Surrogate-model predictions for known or invented materials.

We ran ML-r2SCAN on TiAg2Zn (F-43m) and found that its L* value is 73.
When hexagonal MoSrGe₃ (No. 194) is calculated with ML-r2SCAN, the L* value is 76.
We ran ML-r2SCAN on LaNiIr2Al4 (Cccm) and found that its L* value is 77.
When Ga3Pd2B2N3 (I4/mmm) is calculated with ML-r2SCAN, the L* value is 66.